Estimates, from a fitted model

ML-estimated fundamental gap [eV]
CrZnO2 = 2.52
P8Br2O11 = 4.54
CuBiSCl1.88I0.12 = 1.24
Eu4Se2.4S0.6O4 = 1.43
Cu0.9Ag0.1BSe2 = 3.00
V2Rb3AsS11 = 1.67
Cr2SrS4 = 1.42
RbBaPSe3 = 2.52
AgCaTeF = 2.46
Cs0.36Rb0.64SnI3 = 1.46
B6N0.06As0.94 = 3.24
Gd0.3Sm0.7ScO3 = 5.59
Sb2P0.11S0.89C = 1.27
Zr0.9Nb1.1N3.03O0.12 = 1.60
In4Ba4GeTe12 = 1.05
MoS0.68Se1.32 = 1.66
Cr1.99Al0.01GdO4Cl = 2.70
LiGaSn2Se6 = 2.13
CS = 4.59
Ca2FeOs0.95Te0.05O6 = 1.23
Cd3Sn2K2S8 = 2.49
Bi4LaRbSe6S2 = 0.66
MnCrS4 = 1.18
Cd0.89Mg0.11Te (No. 216) = 1.71
KNd0.75S2Tm0.25 = 3.60
CoSbSe3O9 = 3.17
K0.01Eu0.99Zn2As2 = 1.11
PrCa2IO6 = 3.58
Zn1.8Sr0.2PN3 = 3.57
ScCsTe2 (No. 166) = 1.77
LaLiS2 = 3.08
Ag2Cu6SiSe6 = 1.22